Estimates, from a fitted model

# ML-estimated band gap energy [eV]; ML-estimated melting point [K]; ML-estimated formation enthalpy [eV/atom]
Br2Ca2O2Zn (I4/mmm, tetragonal), 4.3 1275 -2.5
Mn0.16TePb0.84, 0.45 1075 -0.37
RbEu0.92Ba0.08AsS3 (P21/c, monoclinic), 1.8 1028 -1.4
RhBr0.45I2.55, 1.2 749 -0.38
Li2.05Mn0.98Ti0.594Sn0.396Se4, 1.1 1080 -1.1
Bi1.62Te3Sb0.38 (R-3m, rhombohedral), 0.16 860 -0.15
AuGaGeSe4, 1.7 988 -0.41
Tl3PS2.88Te0.12, 1.9 644 -0.39
sodium lanthanum oxide, 5.2 2023 -3.0
Ba2Sn, 0.66 1337 -0.68
Mo3Na2O16Se3, 3.2 887 -1.6
BaFe2PbF10, 3.5 938 -2.9
CdGeNa2S4, 2.9 1098 -1.0
NaNbSe4Zn, 1.9 1001 -0.9
Pb0.5Sr0.5S, 1.9 1571 -1.5
BaSr2CrO6, 1.8 1565 -2.7